- orthorhombic Ti4RuZn3 in Pmma: ML-r²SCAN ΔE_f -0.34 eV per atom
- (01-1)-oriented triclinic Sc4Ti3O12 surface in P1: ML-r²SCAN ionization potential (IP) 6.90 eV
- PbO bilayer: ML-r²SCAN+rVV10 (remark: this method failed a lab check) work of separation W_sep 0.352 J/m^2
- K2NaP3O6S3 in P213: ML-r²SCAN shear modulus 9.6 GPa
- MgMnAl2Ni2 in Cmcm: ML-r²SCAN, quasi-harmonic to first order r2SCAN-calculated average linear thermal expansivity at T = 300 K 13.3 ×10⁻⁶ K⁻¹
- potassium(110) coating on yttrium disilicate (110) (thortveitite structure): ML-r²SCAN+rVV10 (remark: this method failed a lab check) W_sep 0.43 J/m^2
- monoclinic Cu2MgSiTeSe3 in Cm, Gd_Cu defect, at the chemical potential limit most favorable to the defect: ML-r²SCAN with HSE06 band edges (remark: further charges may be stable) E_form (E_F at midgap) 3.06 eV
- Rb5Zr2F13 in C2/m: ML-r²SCAN total (electronic + ionic) dielectric constant 7.2
- Fe(110) on HfO2(210) (polar orthorhombic hafnia structure): ML-r²SCAN+rVV10 with HSE06 band edges n-SBH 2.33 eV
- La2ScSbO7 in Imma: ML-r²SCAN, with HSE06's ε∞ total (electronic + ionic) dielectric constant 21.0
- LaSbO3 in P21/c: ML-r²SCAN bulk modulus K 49.7 GPa
- amorphous As21Sb4S63Te12: ML-HSE (remark: a learned potential made the glass) estimated E_gap (excl. tail states) 2.14 eV